Surrogate-model predictions

InGaZnO$_4$ (IGZO) (P2/m), vacancy on the Ga sublattice paired with a Ga antisite on the In site (V$_{Ga}$–Ga$_{In}$), an ordered alloy by ML-estimated HSE06 → binding energy (energy released on pairing) for Ga$_{In}^{+}$ + V$_{Ga}^{0}$ + h⁺ → (Ga$_{In}$–V$_{Ga}$)$^{2+}$ 0.74 eV
ZrSiO4 (I41/amd), Zr on Si's site next to interstitial Cu by ML-estimated HSE06 → binding energy (energy released on pairing) for neutral pair from neutral constituents 0.75 eV
BN (F-43m), interstitial C next to interstitial F by ML-predicted HSE06 → binding energy (energy released on pairing) for C$_{i}^{+}$ + F$_{i}^{0}$ → (C$_{i}$–F$_{i}$)$^{+}$ 3.2 eV
HfZrO$_4$ (HZO) (Pc), La-on-Zr substitution paired with a Be-on-Hf substitution (La$_{Zr}$–Be$_{Hf}$), an ordered alloy by estimated HSE06 → binding energy (energy released on pairing) for Fermi level at the host's own trapped hole's level 1.38 eV